Estimates, from a fitted model

ML-estimated melting temperature T_m [kelvin]
LuPd2 | 1872
Fm-3m Cs3I6Sm | 965
Mo3W2O12 | 1566
chalcopyrite MgGeSb2 | 765